Within ML-r2SCAN+rVV10, F5 Sb1 in I4/m, #87 is found to have an elastic shear modulus of 15 GPa.
Within ML-r2SCAN+rVV10, Cu3 Ge1 Te4 in Pm-3m, #221 is found to have an elastic shear modulus of 32 GPa.
Ir1 La1 P1 in P6₃/mmc, #194 was studied in ML-r²SCAN, where its elastic shear modulus equals 41 GPa.
Within ML-r2SCAN+rVV10, In4 Sb4 Sn1 in R-3m, #166 is found to have an elastic shear modulus of 20 GPa.